ML-r2SCAN gives the (001) facet of LaAcI2Cl4 [C2] an ionization energy of 7.4 eV.
ML-r2SCAN predicts that ScTiPa4Ga2 [P4/mmm] has an estimated band gap of 0.0 eV.
ML-r2SCAN+rVV10 gives Na3CeAc2S6 [C2/m] a mean lattice thermal conductivity with one isotope of each element at 300 K by the Boltzmann equation in r2SCAN of 2.2 W/(m K).
ML-r2SCAN+rVV10 with HSE06 band edges predicts that Fm-3m Cs2TeCl6(110) on P-6m2 InSe(0001) has a valence offset (film less substrate) of -1.3 eV.